Estimated by a model fitted to DFT

C2/m NbSb2(20-1) on Im-3m W(100) by estimated r²SCAN+rVV10 → W_sep 3.2 J/m^2